These calculated values have been blurred a little, so none is exact.

The approximate HSE06 + spin-orbit coupling data give the ΔEv (first layer relative to the second layer) for In0.25Al0.75Sb/Al0.9375Ga0.0625Sb on GaSb(001) as about 0.1 eV.
The approximate HSE06 + spin-orbit coupling value of the ΔEc (second layer relative to the first layer) for the junction between Al0.4375Ga0.5625Sb and In0.875Al0.125As0.875Sb0.125 on InAs(001) is about -1.03 eV.
Approximate r²SCAN segregation energy from bulk GaAs for interfacial Na_i in GaAs/Ge(110) (1.46×10¹⁴ per cm²): about -0.1 eV.
Our approximate r2SCAN+rVV10 estimate of the work of separation W_sep for hexagonal Co(0001) with a LiGa(111) overlayer is about 2.55 J/m².
Density functional theory with approximate r2SCAN (VASP, unrelaxed) puts the segregation energy E_seg from the bulk for Ga for Si in plane 2 (site 1, with 4 Si as neighbours) at a contact of amorphous Ti0.33Si0.67 on Si, sample 2 at about -0.16 eV.
The Em along [0 1 0] for migration of the Br interstitial in Al2O3 (C2/m, θ-phase, 1- charge state) (remark: In r2SCAN a form with the displaced host atom further from the guest, or the host further rearranged, lies up to 0.5 eV below the lowest compact form), according to approximate HSE, is 1.51 eV.
Estimated migration barrier in all three dimensions for migration of the Cr interstitial in C (Fd-3m, diamond-cubic, neutral charge state) (remark: At the highest saddle the closed shell isn't the lowest electronic state) (approximate HSE): 2.6 eV.
Turning to B for Ge in plane 3 (site 2, with 4 Ge as neighbours) at a contact of amorphous Ti0.50Ge0.50 on Ge, sample 1, the approximate HSE06 (Ansatz, unrelaxed, k points: 2) segregation energy E_seg from the bulk amounts to 0.04 eV.
Here the migration barrier within the (0 0 1) plane for migration of the Br interstitial in BN (P63/mmc, hexagonal, 1- charge state) is given by approximate r²SCAN as about 0.17 eV.
Density functional theory with approximate r²SCAN puts the solute segregation energy at the strongest trapping site for Pd solute in Ni at 550 K at -0.52 eV.
As for Sr3SiO(010) with a triclinic HfZrO4(001) [baddeleyite (001)] overlayer, the work of separation W_sep with approximate r2SCAN+rVV10 comes out at 1.58 J/m².
The approximate HSE prediction for the highest solute-jump saddle-point energy Esp of vacancy-mediated As diffusion on the P sublattice in GaP (1- charge state) is 2.88 eV.
At the approximate HSE level, the association energy (positive if bound) for neutral defects for a complex of C at the O position and S at the O position (C_{O}–S_{O}) in beta-Ga2O3 is about 1.13 eV.
For β-Al0.25Ga1.75O3/β-AlIn0.25Ga0.75O3 on β-Ga2O3(010), the ΔEc (second layer relative to the first layer) at the approximate dielectric-dependent hybrid + spin-orbit coupling level of theory is 0.45 eV.
